Neural-network predictions for real and hypothetical materials (not calculations)

crystal  space group  system  method  IP [eV]
CaLa2PdO5  P4/mbm  (100) surface, from the bulk band edges  ML-r2SCAN meta-GGA  3.3
(1-10)-oriented SrAgSb surface  P-1  from the bulk band edges  ML-HSE06 hybrid DFT  3.4
(0001)-oriented YHSe surface  P-6m2  from the bulk band edges  ML-r2SCAN meta-GGA  6.2
LaWN3  C2/c  (001) surface, from the bulk band edges  ML-HSE06 hybrid DFT  6.2
(001)-oriented LaTa3O9 surface  Cmcm  from the bulk band edges  ML-r2SCAN meta-GGA  5.9
(100)-oriented BiSbS3 surface  Pnma  from the bulk band edges  ML-HSE06 hybrid DFT  5.9
(001)-oriented CaSrSi2O6 surface  C2/c  from the bulk band edges  ML-r2SCAN meta-GGA  6.4
(001)-oriented Cu2FeAlSe4 surface  I-42m  from the bulk band edges  ML-HSE06 hybrid DFT  5.6
(10-2)-oriented BaZnI4 surface  P2_1/c  from the bulk band edges  ML-r2SCAN+rVV10  6.5
(101)-oriented Cs3MgCd2In3Te9 surface  P2_1  from the bulk band edges  ML-HSE06 hybrid DFT  5.2
CsPt2Se3  P-1  (021) surface, from the bulk band edges  ML-HSE06 hybrid DFT  4.9
(230)-oriented CuHg2AlTe4 surface  Pmn2_1  from the bulk band edges  ML-r2SCAN+rVV10  4.9